README: all listed values are machine-learned estimates of what the stated method would give and should not be cited as calculations or measurements. Some random noise has been added.

For SiGe, ordered as zinc blende (the real alloy is random) containing S on the Ge sublattice and substitutional S on the Si site as nearest neighbours (remark: all defects neutral), the pair binding energy expected from ML-estimated HSE06 is 2.39 eV.
Checked the ML-estimated r2SCAN segregation energy (best interface site versus semiconductor bulk, negative values favour pile-up) for Sn substituting for Si at the interface of Si(110) with an overlayer of IrO2 (remark: an idealized interface) and got -0.4 eV.
The ML-estimated r2SCAN+rVV10 data give the relaxed interfacial work of separation for the Au(001)/lithium niobate-type LiTaO3(10-10) junction incorporating a sheet density of 1.3e15 Cl atoms per cm² (remark: this method failed a lab check: a work of adhesion's change between two substrates) as about 0.7 J/m2.
For the Al_i defect and the Mo interstitial side by side in zinc-blende GaSb, the ML-estimated HSE06 neutral-pair binding energy (positive when the pair is more stable than its separate neutral parts) is 1.0 eV.
The ML-estimated HSE06 prediction for the binding energy of the Ni_Sn substitutional defect and a single Ni interstitial on neighbouring sites in rutile SnO2 (remark: all defects neutral) is 2.7 eV.
This section concerns one S atom in place of a host Ge atom and an extra Zn atom between lattice sites in adjacent positions in the Ge (Fd-3m) lattice (remark: all defects neutral), whose pair binding energy in ML-estimated HSE06 is 2.1 eV.
